# Properties predicted by machine learning for real and hypothetical materials

1. InGa9H4Pb5O22 (space group P1), Ga vacancy, in the growth that favours it most: ML-r²SCAN with HSE06 band edges (remark: further charges may be stable) formation energy with Fermi level in mid gap 2.19 eV
2. ZnS (space group R3m), N on S's site, in the growth that favours it most: ML-r²SCAN with HSE06 band edges (remark: further charges may be stable) formation energy with Fermi level in mid gap 1.47 eV
3. Ba2ScTaO6 (space group Fm-3m), La on Ba's site, in the growth that favours it most: ML-r²SCAN with HSE06 band edges (remark: further charges may be stable) formation energy with Fermi level in mid gap -1.42 eV
4. dysprosium sulfide fluoride (DySF) (space group P4/nmm), Dy self-interstitial, in the growth that favours it most: ML-r²SCAN with HSE06 band edges (remark: further charges may be stable) formation energy with Fermi level in mid gap 3.61 eV
5. CdAl₂Te₄ (space group I4̄), H interstitial defect, in the growth that favours it most: ML-r²SCAN+rVV10 with HSE06 band edges (remark: further charges may be stable) formation energy with Fermi level in mid gap 1.74 eV
6. RbTiSbO₄ (space group P2₁/m), Rb antisite on the Sb site, in the growth that favours it most: ML-r²SCAN with HSE06 band edges (remark: further charges may be stable) formation energy with Fermi level in mid gap 2.11 eV
7. actinium triiodide (AcI₃) (space group P6₃/m), Zn substitutional on Ac, in the growth that favours it most: ML-r²SCAN+rVV10 with HSE06 band edges (remark: further charges may be stable) formation energy with Fermi level in mid gap 1.49 eV
8. GaAs (space group F-43m), O on As's site, in the growth that favours it most: ML-r²SCAN with HSE06 band edges (remark: further charges may be stable) formation energy with Fermi level in mid gap 2.48 eV
9. InGa2AlO6 (space group C2/c), interstitial Li: an ML model of the study of a defect (r²SCAN, against HSE06's band edges) (remark: further charges may be stable) defect's formation energy in mid-gap, under the growth that favours it 0.21 eV
10. CdIn₄As₄S (space group R3m), Na interstitial defect: an ML model of the study of a defect (r²SCAN+rVV10, against HSE06's band edges) (remark: further charges may be stable) defect's formation energy in mid-gap, under the growth that favours it 0.27 eV
11. Cs2TcO3F3 (space group P3m1), Cs on F's site, in the growth that favours it most: ML-r²SCAN+rVV10 with HSE06 band edges (remark: further charges may be stable) formation energy with Fermi level in mid gap 1.32 eV
12. Sr₃ZnO₄ (space group P4̄3m), Zn self-interstitial, in the growth that favours it most: ML-r²SCAN with HSE06 band edges (remark: further charges may be stable) formation energy with Fermi level in mid gap 0.27 eV
13. Y2ZnS4 (space group Pnma), N on S's site, in the growth that favours it most: ML-r²SCAN with HSE06 band edges (remark: further charges may be stable) formation energy with Fermi level in mid gap 1.46 eV
14. LaMg₂NbN₄ (space group Pmn2₁), Ca substitutional on La, in the growth that favours it most: ML-r²SCAN with HSE06 band edges (remark: further charges may be stable) formation energy with Fermi level in mid gap 0.67 eV
15. Sr₂PF (space group Fd3̄m), missing F atom, in the growth that favours it most: ML-r²SCAN with HSE06 band edges (remark: further charges may be stable) formation energy with Fermi level in mid gap 0.17 eV
16. Sm₂InAlTe₆ (space group P2₁/m), Li interstitial defect: an ML model of the study of a defect (r²SCAN, against HSE06's band edges) (remark: further charges may be stable) defect's formation energy in mid-gap, under the growth that favours it 0.35 eV
17. CaF2 (space group Pnma), interstitial Cu: an ML model of the study of a defect (r²SCAN, against HSE06's band edges) (remark: further charges may be stable) defect's formation energy in mid-gap, under the growth that favours it 4.15 eV
18. RaGa2O(BO3)2 (space group R32), interstitial O, in the growth that favours it most: ML-r²SCAN with HSE06 band edges (remark: further charges may be stable) formation energy with Fermi level in mid gap 2.43 eV
19. magnesium cyanamide (MgCN₂) (space group R3̄m), Tm substitutional on Mg, in the growth that favours it most: ML-r²SCAN with HSE06 band edges (remark: further charges may be stable) formation energy with Fermi level in mid gap 1.34 eV
20. cadmium germanium arsenide (CdGeAs₂) (space group I4̄2d), Na interstitial defect: an ML model of the study of a defect (r²SCAN, against HSE06's band edges) (remark: further charges may be stable) defect's formation energy in mid-gap, under the growth that favours it 0.90 eV
21. calcium magnesium carbonate (CaMg(CO₃)₂) (space group R3̄), Na substitutional on Mg, in the growth that favours it most: ML-r²SCAN with HSE06 band edges (remark: further charges may be stable) formation energy with Fermi level in mid gap -0.55 eV
22. SrAlSiO₄F (space group C2/c), P substitutional on Si, in the growth that favours it most: ML-r²SCAN with HSE06 band edges (remark: further charges may be stable) formation energy with Fermi level in mid gap 0.22 eV
23. LaCoTeO₆ (space group P312), missing La atom, in the growth that favours it most: ML-r²SCAN with HSE06 band edges (remark: further charges may be stable) formation energy with Fermi level in mid gap 3.33 eV
24. CdInPSe (space group R3m), missing Se atom, in the growth that favours it most: ML-r²SCAN+rVV10 with HSE06 band edges (remark: further charges may be stable) formation energy with Fermi level in mid gap 1.25 eV
25. SiSe2 (space group Fdd2), B on Si's site, in the growth that favours it most: ML-r²SCAN+rVV10 with HSE06 band edges (remark: further charges may be stable) formation energy with Fermi level in mid gap 0.50 eV
26. Ca₂MnP₂ (space group Ibam), Ta substitutional on P, in the growth that favours it most: ML-r²SCAN with HSE06 band edges (remark: further charges may be stable) formation energy with Fermi level in mid gap 3.63 eV
27. orthorhombic bismuth metasilicate (space group Cmc2₁), missing Si atom, in the growth that favours it most: ML-r²SCAN with HSE06 band edges (remark: further charges may be stable) formation energy with Fermi level in mid gap 2.53 eV
28. yttrium mononitride (YN) (space group Fm3̄m), Mg substitutional on Y, in the growth that favours it most: ML-r²SCAN with HSE06 band edges (remark: further charges may be stable) formation energy with Fermi level in mid gap 1.59 eV
29. SiS₄ (space group P4̄c2), Se substitutional on S: an ML model of the study of a defect (r²SCAN+rVV10, against HSE06's band edges) (remark: further charges may be stable) defect's formation energy in mid-gap, under the growth that favours it 0.07 eV
30. BaCuSi2P3 (space group P21/m), C on P's site, in the growth that favours it most: ML-r²SCAN with HSE06 band edges (remark: further charges may be stable) formation energy with Fermi level in mid gap 2.43 eV
31. Sr₃Ge₂P₄ (space group P2₁/c), Al interstitial defect, in the growth that favours it most: ML-r²SCAN+rVV10 with HSE06 band edges (remark: further charges may be stable) formation energy with Fermi level in mid gap 2.44 eV
32. Ag₂GeS₃ (space group Cmc2₁), H interstitial defect, in the growth that favours it most: ML-r²SCAN with HSE06 band edges (remark: further charges may be stable) formation energy with Fermi level in mid gap 1.03 eV